# Values estimated by a neural network for materials that may not exist (not first-principles results)

formula; symmetry; case; functional; remark; formation energy at the VBM for charge state +1 [eV]
BaSiO3; P-1; interstitial H, in the growth that favours it most; ML-r2SCAN with HSE06 band edges; further charges may be stable; -2.01
Cd2HgTe2Se; #36; O-for-Se substitution (O_Se), optimal growth conditions for forming the defect; ML-r2SCAN+rVV10 with HSE06 band edges; further charges may be stable; 1.55
KBaYSi2O7; P21/c; Zr on Y's site, in the growth that favours it most; ML-r2SCAN with HSE06 band edges; further charges may be stable; -4.24
alpha-Tb2S3; -; Cl-for-S substitution (Cl_S), optimal growth conditions for forming the defect; ML-r2SCAN with HSE06 band edges; further charges may be stable; -1.63
IrRuTi2As2; #6; C-for-As substitution (C_As), optimal growth conditions for forming the defect; ML-r2SCAN with HSE06 band edges; further charges may be stable; 4.49
Ca4Nb2BiNO13; I41/a; Nb on Ca's site, in the growth that favours it most; ML-r2SCAN with HSE06 band edges; further charges may be stable; 0.32
CdCsP3O9; #62; Ba-for-Cs substitution (Ba_Cs), optimal growth conditions for forming the defect; ML-r2SCAN with HSE06 band edges; further charges may be stable; -2.83
Mg3LaAs3; #62; missing As atom (V_As), optimal growth conditions for forming the defect; ML-r2SCAN with HSE06 band edges; further charges may be stable; 0.33
MgSe; #154; F-for-Se substitution (F_Se), optimal growth conditions for forming the defect; ML-r2SCAN+rVV10 with HSE06 band edges; further charges may be stable; -0.89
MgCaSi2O6; #15; Pr-for-Ca substitution (Pr_Ca), optimal growth conditions for forming the defect; ML-r2SCAN with HSE06 band edges; further charges may be stable; -4.07
Mo2OS3; P3m1; O on Mo's site, in the growth that favours it most; ML-r2SCAN+rVV10 with HSE06 band edges; further charges may be stable; 4.28
Ge3Ir2S3; #148; I-for-S substitution (I_S), optimal growth conditions for forming the defect; ML-r2SCAN with HSE06 band edges; further charges may be stable; 1.77
Ge2P2S6; Pc; interstitial Cu, in the growth that favours it most; ML-r2SCAN+rVV10 with HSE06 band edges; further charges may be stable; -0.40
CdSbP; #5; H interstitial (H_i), optimal growth conditions for forming the defect; ML-r2SCAN+rVV10 with HSE06 band edges; further charges may be stable; 0.69
In3BiSe4; #9; Li-for-Se substitution (Li_Se), optimal growth conditions for forming the defect; ML-r2SCAN+rVV10 with HSE06 band edges; further charges may be stable; 0.17
GaAl3N4; P-43m; La on Al's site, in the growth that favours it most; ML-r2SCAN with HSE06 band edges; further charges may be stable; 2.69
AgLaSrSe2Te; #63; Eu-for-Sr substitution (Eu_Sr), optimal growth conditions for forming the defect; ML-r2SCAN+rVV10 with HSE06 band edges; further charges may be stable; 0.01
Li4GeO4; #63; Sb-for-Ge substitution (Sb_Ge), optimal growth conditions for forming the defect; ML-r2SCAN with HSE06 band edges; further charges may be stable; -2.26
Sr2SiSe4; #11; missing Si atom (V_Si), optimal growth conditions for forming the defect; ML-r2SCAN+rVV10 with HSE06 band edges; further charges may be stable; 0.87
NpRb3S4; #13; Np antisite on the Rb site (Np_Rb), optimal growth conditions for forming the defect; ML-r2SCAN+rVV10 with HSE06 band edges; further charges may be stable; 0.16
Nb2Sr4O9; #176; W-for-Nb substitution (W_Nb), optimal growth conditions for forming the defect; ML-r2SCAN with HSE06 band edges; further charges may be stable; -3.44
Sc2CaS4; #62; F-for-S substitution (F_S), optimal growth conditions for forming the defect; ML-r2SCAN with HSE06 band edges; further charges may be stable; -0.95
Al2BaGe2O8 feldspar; -; As-for-Ge substitution (As_Ge), optimal growth conditions for forming the defect; ML-r2SCAN with HSE06 band edges; further charges may be stable; -2.71
CuTbPbSe3; #62; Se antisite on the Pb site (Se_Pb), optimal growth conditions for forming the defect; ML-r2SCAN with HSE06 band edges; further charges may be stable; 1.31